We used a machine-learned model to estimate what the named method would give for every value below; these are not calculations or measurements. Some random noise has been added.

Property: binding energy (positive if they attract) (between neutral defects); system: the Ru_C–La_C complex in diamond (carbon); ML-predicted DFT-HSE06 value: about -0.2 eV.
Evaluating the Eb (positive if bound) for neutral defects for a V_Si-Na_i pair in Si2N2O (Cmc21) with ML-predicted DFT-HSE06 gives 5.9 eV.
When the TaMoN (relaxed from COD 1525430)/SiGe(110) heterointerface hosting the boron-on-Si substitution (remark: an idealized interface) is treated with ML-predicted DFT-r2SCAN, the interface segregation energy is -0.31 eV.
This section concerns the Hf₂Au/SiGe(110) interface with interstitial titanium (remark: an idealized interface), whose interface segregation energy in ML-predicted DFT-r2SCAN is about -3.1 eV.
For the NiSi₂ (fluorite type)/Ge(100) heterointerface hosting one tellurium atom in place of a host Ge atom (remark: an idealized interface), the segregation energy per atom (most stable interface position minus a position inside the semiconductor) expected from ML-predicted DFT-r2SCAN is -2.0 eV.
